a-Ge0.9Mg0.1O1.9/GaN heterojunction / ML-r²SCAN with hybrid band edges (remark: a learned potential made the glass; this method failed a lab check) / CBO (insulator minus the semiconductor): 1.0 eV
amorphous Zn0.6Ti0.4O1.02N0.25 on GaN / ML-r²SCAN with hybrid band edges (remark: a learned potential made the glass; this method failed a lab check) / CBO (insulator minus the semiconductor): 0.6 eV
a-Dy0.9Ta0.1O0.97N0.42/ML MoS2 heterojunction / ML-r²SCAN with hybrid band edges (remark: a learned potential made the glass; this method failed a lab check; 4f levels left out) / CBO (insulator minus the semiconductor): 2.6 eV
a-Tb2Sr2O5/4H-SiC heterojunction / ML-r²SCAN with hybrid band edges (remark: a learned potential made the glass; this method failed a lab check; 4f levels left out) / CBO (insulator minus the semiconductor): -0.5 eV